According to ML-r²SCAN+rVV10, MgPd4Sn2 (C2/m, No. 12) has a ħω_p,min of 4.98 eV.
At the ML-DFT-r2SCAN level, SrNiSi (P213, No. 198) shows a C_abs/V of a small sphere in water (700–1350 nm) of 5.31 μm²/μm³.